Machine-learning estimates, not calculations

* fcc copper (100) on top of orthorhombic Ta$_5$B$_6$ (010): ML-predicted r²SCAN+rVV10 interface separation energy 4.8 J m⁻²
* I4/mmm TiAl3(112) on I4/mmm Mn2Au(001): ML-predicted r²SCAN+rVV10 interface separation energy 3 J m⁻²